* Ba2SrSnS2F4 (space group P3m1), at 300 kelvin: ML-r2SCAN+U isotopically pure lattice thermal conductivity 1.71 W/(m K)
* Nb9Mo3C5 (space group Pc): ML-OFR2 formation energy -0.45 eV per atom
* Al2Cr8As2CN3 (space group P-6m2), (0001) surface: ML-DFT-r2SCAN surface energy 1.63 J/m²
* Nb2O5-Bi2O3 glass (molar ratio 63:37): ML-r2SCAN with HSE06's shift (remark: a learned potential made the glass; this method failed a lab check) predicted Tauc gap 3.84 eV
* NaIrTl2H6 (space group Fm-3m), (100) facet: ML-r2SCAN+rVV10 surface energy 0.35 J/m²
* ordered Mg1.5Zn0.5Ag (space group Ama2), neutral Mg monovacancy (V_{Mg}), Mg-rich conditions: ML-DFT-r2SCAN formation energy 0.84 eV
* VAuSi (space group Pnma): ML-DFT-r2SCAN predicted band gap 0.00 eV
* Pnma PtSi(101) on Pnnm Ti2Se(100): ML-r2SCAN+rVV10 (remark: this method failed a lab check) work of separation 3.02 J/m²
* amorphous SiO2/HfO2 with a mixed-oxide dipole layer (50% Ga, 50% Mo): ML-DFT-r2SCAN (remark: a learned potential made the glass; this method failed a lab check; the HfO2 is largely crystalline) threshold shift -0.018 V
* MgTa3MoW3 (space group P2_1/m): ML-DFT-r2SCAN shear modulus 77 GPa
* Ba5Ga5Ge (space group P-6m2): ML-DFT-r2SCAN predicted band gap 0.00 eV
* Th3ZrMn8Si8 (space group I4/mmm): ML-DFT-r2SCAN plasma frequency 1.60 eV
* CaCuGe (space group P-6m2): ML-DFT-r2SCAN formation energy -0.48 eV per atom
* Li2GeO3 (space group C2/m), (021) facet: ML-DFT-r2SCAN surface energy 0.96 J/m²
* ordered AgGaSe1.5S0.5 (space group C2), Se monovacancy (V_{Se}): ML-r2SCAN with HSE06 band edges (remark: further charges may be stable) transition level above valence band (0/-1) 1.31 eV
* ordered TlAs0.5P0.5 (space group P4/nmm): ML-DFT-r2SCAN predicted band gap 0.00 eV
* Fe6VMo (space group I4/mmm): ML-DFT-r2SCAN shear modulus 82 GPa
* Ir5Ga2Sn5 (space group I4mm): ML-DFT-r2SCAN formation energy -0.27 eV per atom
* ScGa3O3 (space group P21/m), (011) surface: ML-r2SCAN+U work function 4.32 eV
* Ge0.9375Sn0.0625–In0.375Al0.0625Ga0.5625P heterointerface, (001) orientation, at the in-plane lattice constant of AlAs: ML-HSE06 + SOC (remark: this method failed a lab check) electron barrier from the first layer into the second 0.34 eV
* Ca3Ag (space group Pnma): ML-DFT-r2SCAN formation energy -0.16 eV per atom
* PbHf0.25Ti0.75O3–sodium antimonate heterointerface, (001) orientation, at the in-plane lattice constant of SrTiO3: an ML model of a dielectric-dependent hybrid + SOC (remark: this method failed a lab check) electron barrier from the first layer into the second -1.06 eV
* Sc6Ni9Ge3Pd14 (space group Imm2): ML-DFT-r2SCAN predicted band gap 0.00 eV
* purple plague (111)/monolayer zirconium trisulfide junction: ML-r2SCAN+rVV10 with HSE06 band edges (remark: this method failed a lab check) electron barrier 0.18 eV
* KSb (space group P2_1/c), Cu substituting for Sb (Cu_{Sb}): ML-r2SCAN+rVV10 with HSE06 band edges (remark: further charges may be stable) transition level above valence band (0/-1) 0.83 eV
* MnReO5 (space group C2/c): ML-DFT-r2SCAN predicted band gap 0.73 eV
* amorphous Ge26Ga12Se54Te8: ML-r2SCAN+D3 (remark: a learned potential made the glass) formation energy -0.27 eV/atom
* Te7O6F30 (space group R-3): ML-r2SCAN+rVV10 (remark: without LO-TO splitting) highest zone-center phonon 887 cm⁻¹
* Os3B4 (space group Cmcm), (130) surface: ML-DFT-r2SCAN surface energy 2.57 J/m²
* ordered Na0.2K0.8InSe2 (space group I4/m), (100) facet: ML-r2SCAN+rVV10 ionization energy 5.71 eV
* DyCuMo2O8 (space group P-1): ML-DFT-r2SCAN electronic permittivity 5.46
* RbCuThTe3 (space group Cmcm): ML-DFT-r2SCAN electronic permittivity 6.89